{"formula": "Al3CrO6", "sg": "R-3", "xc": "ML-r2SCAN+U", "hydrostatic bulk modulus [GPa]": 248}